Q: What does ML-r2SCAN give for ZnRh/a-SiO2 (remark: a learned potential made the glass; this method failed a lab check)?
A: The effective workfunction Φ_eff is 4.06 eV.

Task: estimate the ML-r2SCAN result for Mg3Zr on amorphous HfSiO4 (remark: a learned potential made the glass; this method failed a lab check).
Answer: effective workfunction Φ_eff 3.66 eV

Q: What does ML-r2SCAN give for NbN/a-HfO2 (remark: a learned potential made the glass; this method failed a lab check)?
A: The effective workfunction Φ_eff is 3.69 eV.

Task: estimate the ML-r2SCAN result for MnCu/a-SiO2 (remark: a learned potential made the glass; this method failed a lab check).
Answer: effective workfunction Φ_eff 4.09 eV

Task: estimate the ML-r2SCAN result for crystalline Ta3RuC4/a-HfO2 (remark: a learned potential made the glass; this method failed a lab check).
Answer: effective workfunction Φ_eff 4.12 eV

Q: What does ML-r2SCAN give for crystalline NbBiC2/a-Al2O3, interfacial oxygen 4.5 nm⁻² (remark: a learned potential made the glass; this method failed a lab check)?
A: The effective workfunction Φ_eff is 4.22 eV.

Task: estimate the ML-r2SCAN result for AuBa on amorphous SiO2 (remark: a learned potential made the glass; this method failed a lab check).
Answer: effective workfunction Φ_eff 2.86 eV

Q: What does ML-r2SCAN give for Pt3W/a-ZrO2 (remark: a learned potential made the glass; this method failed a lab check)?
A: The effective workfunction Φ_eff is 4.72 eV.

Task: estimate the ML-r2SCAN result for IrCd/a-HfO2, interfacial oxygen 7 nm⁻² (remark: a learned potential made the glass; this method failed a lab check).
Answer: effective workfunction Φ_eff 5.11 eV

Task: estimate the ML-r2SCAN result for crystalline Mn3TaN4/a-ZrO2 (remark: a learned potential made the glass; this method failed a lab check).
Answer: effective workfunction Φ_eff 3.87 eV

Task: estimate the ML-r2SCAN result for La3Ru/a-ZrO2 (remark: a learned potential made the glass; this method failed a lab check).
Answer: effective workfunction Φ_eff 3.57 eV

Task: estimate the ML-r2SCAN result for crystalline RhBi on amorphous Al2O3 with 7 O/nm² between them (remark: a learned potential made the glass; this method failed a lab check).
Answer: effective workfunction Φ_eff 5.52 eV

Q: What does ML-r2SCAN give for LuRu/a-HfSiO4 (remark: a learned potential made the glass; this method failed a lab check)?
A: The effective workfunction Φ_eff is 3.83 eV.

Q: What does ML-r2SCAN give for largely disordered Ni3Zr on amorphous SiO2 (remark: a learned potential made the glass; this method failed a lab check)?
A: The effective workfunction Φ_eff is 3.80 eV.

Q: What does ML-r2SCAN give for crystalline PtRu/a-HfO2, interfacial oxygen 4.5 nm⁻² (remark: a learned potential made the glass; this method failed a lab check)?
A: The effective workfunction Φ_eff is 5.63 eV.

Task: estimate the ML-r2SCAN result for Ti3Zr on amorphous SiO2 (remark: a learned potential made the glass; this method failed a lab check).
Answer: effective workfunction Φ_eff 3.72 eV

Q: What does ML-r2SCAN give for crystalline TaWN2 on amorphous HfO2 with 7 O/nm² between them (remark: a learned potential made the glass; this method failed a lab check)?
A: The effective workfunction Φ_eff is 5.06 eV.

Q: What does ML-r2SCAN give for crystalline PtTa/a-HfO2, interfacial oxygen 2 nm⁻² (remark: a learned potential made the glass; this method failed a lab check)?
A: The effective workfunction Φ_eff is 4.30 eV.

Q: What does ML-r2SCAN give for crystalline HfW/a-HfO2, interfacial oxygen 2 nm⁻² (remark: a learned potential made the glass; this method failed a lab check)?
A: The effective workfunction Φ_eff is 3.72 eV.

Task: estimate the ML-r2SCAN result for AlNb/a-ZrO2 (remark: a learned potential made the glass; this method failed a lab check).
Answer: effective workfunction Φ_eff 3.75 eV

Task: estimate the ML-r2SCAN result for W3Tc/a-Al2O3, interfacial oxygen 7 nm⁻² (remark: a learned potential made the glass; this method failed a lab check).
Answer: effective workfunction Φ_eff 4.90 eV

Q: What does ML-r2SCAN give for Pt3Tc/a-Al2O3 (remark: a learned potential made the glass; this method failed a lab check)?
A: The effective workfunction Φ_eff is 5.12 eV.

Task: estimate the ML-r2SCAN result for crystalline Cr3V/a-HfO2 (remark: a learned potential made the glass; this method failed a lab check).
Answer: effective workfunction Φ_eff 3.93 eV

Q: What does ML-r2SCAN give for crystalline W3Sc/a-ZrO2, interfacial oxygen 4.5 nm⁻² (remark: a learned potential made the glass; this method failed a lab check)?
A: The effective workfunction Φ_eff is 3.76 eV.